These calculated values have been blurred a little, so none is exact

{"formula": "alpha-aluminum oxide", "case": "(Ca_Al–Zn_Al) defect complex", "xc": "approximate HSE06", "(1−/2−) level relative to the valence band maximum [eV]": 1.79}